ML-r2SCAN+rVV10 with HSE06 band edges predicts that Tl(0001)/rock salt-structured LiCl(001) has an electron barrier of 3.33 eV. ML-r2SCAN+rVV10 with HSE06 band edges predicts that RuAl(110)/thortveitite-structured Y₂Si₂O₇(110) has an electron barrier of 2.42 eV. ML-r2SCAN+rVV10 with HSE06 band edges predicts that Rh(001)/rock salt-structured BaO(001) has an electron barrier of 1.45 eV. ML-r2SCAN+rVV10 with HSE06 band edges predicts that Pb(111)/antifluorite-structured Na₂O(111) has an electron barrier of 1.93 eV. ML-r2SCAN+rVV10 with HSE06 band edges gives Tl(0001)/BaO-ended cubic perovskite-structured BaZrO₃(001) an electron barrier of 1.87 eV. ML-r2SCAN+rVV10 with HSE06 band edges gives Sn(100) on Na2O(111) (antifluorite structure) an electron barrier of 2.13 eV. ML-r2SCAN+rVV10 with HSE06 band edges gives Cu₃Au(111)/X1 oxyorthosilicate-structured La₂SiO₅(−101) an electron barrier of 3.01 eV. ML-r2SCAN+rVV10 with HSE06 band edges predicts that Co(0001) on SiO2(101) (α-cristobalite structure) has an electron barrier of 3.91 eV. ML-r2SCAN+rVV10 with HSE06 band edges gives RuAl(110)/rock salt-structured LiCl(001) an electron barrier of 3.77 eV. ML-r2SCAN+rVV10 with HSE06 band edges predicts that Os(0001) on YVO4(110) (zircon structure) has an electron barrier of 0.58 eV. ML-r2SCAN+rVV10 with HSE06 band edges gives RuAl(110) on Y2SiO5(001) (X2 oxyorthosilicate structure) an electron barrier of 3.19 eV. ML-r2SCAN+rVV10 with HSE06 band edges predicts that Al(001)/ZrO₂(−111) (baddeleyite type) has an electron barrier of 1.10 eV. ML-r2SCAN+rVV10 with HSE06 band edges predicts that Ti(0001)/SiO₂(001) (α-cristobalite type) has an electron barrier of 2.71 eV. ML-r2SCAN+rVV10 with HSE06 band edges predicts that Bi(0001)/rhombohedral perovskite-structured LaAlO₃(10−14) has an electron barrier of 1.85 eV. ML-r2SCAN+rVV10 with HSE06 band edges predicts that Bi(0001)/shcherbinaite-structured V₂O₅(001) has an electron barrier of 0.55 eV. ML-r2SCAN+rVV10 with HSE06 band edges gives Rh(001)/matlockite-structured LaOBr(001) an electron barrier of 1.69 eV.